Surrogate-model predictions (not simulated directly):

With ML-r2SCAN meta-GGA, we obtain for MgZn2Hg6Te9 [Cc] a ratio of bulk modulus to shear modulus of 2.86.
Calculations on Pd2Au2YCa [P-3m1] with ML-r2SCAN meta-GGA yield a plasmonic quality factor −ε_1/ε_2 at 633 nm of 0.18.
Calculations on Ho2NbO2 [I4/mmm] with ML-r2SCAN meta-GGA yield an ε″ (interband, 0.75 eV) of 12.4.
Calculations on SnIr3Mg2 [Cmmm] with ML-r2SCAN meta-GGA yield a formation energy E_f calculated with spin–orbit coupling (SOC) of -0.38 eV/atom.
Calculations on MnMgK2F6 [P4/mmm] with ML-r2SCAN+U yield a VB1–VB2 splitting in the spin channel of the VBM of 0.092 eV.
Calculations on MoAuF6 [R-3] with ML-r2SCAN and HSE06 yield an ω_LO,max of 627 cm⁻¹.
Calculations on HoBO3 [P21/m] with ML-r2SCAN meta-GGA yield a sub-gap reflectivity R of 0.086.
Calculations on Sr4CaF10 [I4/m] with ML-r2SCAN meta-GGA yield a total IR intensity of 3456 km/mol.
With ML-r2SCAN meta-GGA, we obtain for NiZn9Mg3Sr18 [P-3] a minimum unscreened ħω_p over polarizations of 1.63 eV.
With ML-r2SCAN shifted to the HSE06 gap, we obtain for VSrF7 [P21/m] a direct absorption onset at α = 1 μm⁻¹ of 4.50 eV.
With ML-r2SCAN meta-GGA, we obtain for Ni2Nb7La3 [R-3m] a D(E_F) with spin-orbit interaction of 1.01 per eV per atom.
Calculations on Pd3IrB2 [C2/m] with ML-r2SCAN meta-GGA yield an rms electron group velocity at E_F of 5.66 ×10⁵ m/s.
With ML-r2SCAN meta-GGA, we obtain for Ga2SbAs [I-42d] (at 300 K) a c-axis lattice thermal conductivity of 22.0 W/(m K).
Calculations on Sb3Ag2Au [P-3m1] with ML-r2SCAN meta-GGA yield an ε″ (interband, 5 eV) of 4.23.
Calculations on Cd3O2F4 [P42/mnm] with ML-r2SCAN+U yield a ratio of bulk modulus to shear modulus of 4.51.
Calculations on Ga3Zn2Mg3 [Cmcm] with ML-r2SCAN meta-GGA yield a reflectance at a wavelength of 633 nm of 68.1 %.
With ML-r2SCAN meta-GGA, we obtain for Pd2Sc2Ge3 [Cmcm] a spectral width of the indefinite-permittivity range of 0.000 eV.
Calculations on AgCoLaBa2F11 [P-1] with ML-r2SCAN shifted to the HSE06 gap yield a long-wavelength limit of the optical refractive index n_∞ of 1.63.
Calculations on Zr2IrNiMn4 [P-4m2] with ML-r2SCAN meta-GGA yield an ε″ (interband, 0.75 eV) of 44.1.
Calculations on EuKFr2F6 [Fm-3m] with ML-r2SCAN meta-GGA yield a VB1–VB2 splitting in the spin channel of the VBM of 0.000 eV.
With ML-r2SCAN meta-GGA, we obtain for Cr5Mn35Y8Si24 [P4/mmm] a Debye temperature of 505 K.
With ML-r2SCAN meta-GGA, we obtain for AlCuPtPd [P4mm] an elastic tensor component C33 of 226 GPa.
With ML-r2SCAN meta-GGA, we obtain for Rh3Pd2Nb10Ti2Hf3 [Pmm2] a minimum plasma energy ħω_p of 2.40 eV.
With ML-r2SCAN meta-GGA, we obtain for Sr2Zr3O10 [P-1] a ratio of bulk modulus to shear modulus of 2.33.